Rough figures, taken from calculations and perturbed at random

HfO2 (hafnia) [Pca21], nearest-neighbor V_Hf–Ti_Hf pair / approximate DFT-HSE06 (remark: Ti_Hf–v_Hf(-5) may not be converged; Ti_Hf–v_Hf can rearrange into a lower defect; v_Hf(-4) may not be converged; v_Hf can rearrange into a lower defect) / pair binding energy for (Ti_Hf–V_Hf) (q = -5) formed from Ti_Hf (q = -1) + V_Hf (q = -4) (positive if bound) -0.05 eV